Machine-learning estimates, not calculations

monoclinic HfO2 (P21/c, no. 14), complex of an interstitial C atom and a Ta substitutional on Hf by estimated HSE06 hybrid DFT → binding energy (positive if they attract) (Ta_Hf(-1) + C_i(-2) → Ta_Hf–C_i(-3)) 0.58 eV